Surrogate-model predictions

When the Ta_Hf-Cu_i pair in monoclinic HfO2 is calculated with estimated HSE06 (remark: shallow levels aren't counted), the depth of the +3/+2 level below the CBM is 3.6 eV.
When the nearest-neighbour pair of the In interstitial and substitutional Na on the In site in bixbyite In2O3 (Ia-3) is calculated with ML-predicted HSE06 (remark: shallow levels aren't counted), the ε(+2/+1) measured down from the conduction band edge is 2.51 eV.
We ran ML-predicted HSE06 on the Ca_Zr-W_Zr complex in monoclinic ZrO2 (remark: shallow levels aren't counted) and found that its distance of the -1/-2 level below the conduction band is 1.24 eV.
When I on O's site next to Te on O's site in β-Ga2O3 is calculated with ML-HSE06 (remark: shallow levels aren't counted), the +3/+1 level below the conduction band minimum is 2.74 eV.
When a complex of one Na atom in an interstitial position and interstitial Cu at nearest-neighbour separation in rutile SnO2 is calculated with ML-HSE06 (remark: shallow levels aren't counted), the charge transition level (+2/0) below the conduction band minimum is 0 eV.
We ran ML-HSE06 on the Ta_Hf-Zn_Hf pair in Hf0.5Zr0.5O2 in hafnia's polar orthorhombic form, with Hf and Zr in alternate (001) planes (remark: shallow levels aren't counted) and found that its CBM-referenced depth of ε(0/-1) is 4.53 eV.
We ran ML-estimated HSE06 on the Be_Zn-V_O pair in crystalline InGaZnO4, with Ga and Zn ordered in rows (remark: shallow levels aren't counted) and found that its E_C − ε(+2/0) is 0.17 eV.
We ran ML-predicted HSE06 on the O_i defect adjacent to one B atom in place of a host Si atom in α-quartz SiO2 (P3221) (remark: shallow levels aren't counted) and found that its +1/0 transition level relative to the CBM (downward) is 6.55 eV.
When a B atom occupying a Ti site paired with a F atom at an interstitial site in anatase TiO2 is calculated with surrogate HSE06 (remark: shallow levels aren't counted), the charge transition level (-1/-2) below the conduction band minimum is 2.18 eV.
We ran surrogate HSE06 on a Hf_Mo substitution next to a vacant Mo site in bulk 2H-MoS2 (remark: shallow levels aren't counted) and found that its 0/-1 level below the conduction band minimum is 1.4 eV.
When the nearest-neighbour configuration of the Ag_Si substitutional defect and a single S atom replacing Si in silicon is calculated with estimated HSE06 (remark: shallow levels aren't counted), the CBM-referenced depth of ε(0/-1) is 0.2 eV.
When a nearest-neighbor pair of a Fe_i interstitial and P on the C site in 4H-SiC is calculated with surrogate HSE06 (remark: shallow levels aren't counted), the ε(+2/+1) measured down from the conduction band edge is 1.66 eV.